Estimates from a network trained on simulations for real and hypothetical materials (not simulated directly)

Compound; Symmetry; Case; Functional; Remark; Result
SrAl4O7 (strontium aluminum oxide); Pmn2_1, orthorhombic; at a temperature of 300 K; ML-DFT-r2SCAN; -; isotopically pure lattice thermal conductivity 2.2 W m⁻¹ K⁻¹
amorphous Ge44Te25Ga7S24; -; -; ML-r²SCAN+D3; a learned potential made the glass; estimated E_gap (excl. tail states) 1.3 eV
CaBi2O4 (calcium bismuth oxide); C2/c, monoclinic; Pb replacing Bi (Pb_{Bi}); ML-DD-RSH-CAM; further charges may be stable; ε(0/+) − Ev 1.3 eV
SrCa2Mg; Cmcm; -; ML-DFT-r2SCAN; -; shear elastic modulus 9 GPa
N1 S3 Sc8 Se4; R-3m, rhombohedral; -; ML-DFT-r2SCAN; -; ΔHf -1.9 eV/atom
ML MoSi2N4/Ru(10-11) interface; -; -; ML-r²SCAN+rVV10 with HSE06 band edges; this method failed a lab check; Schottky barrier Φn 0.1 eV
Ag2 Al1 F5; C2/c, monoclinic; (101) surface; ML-DFT-r2SCAN; -; ionization energy 6.8 eV
Cu2 K2 O6 S1; C2/m, monoclinic; (31-3) surface, from the bulk band edges; ML-DFT-HSE06; -; ionization energy 6.0 eV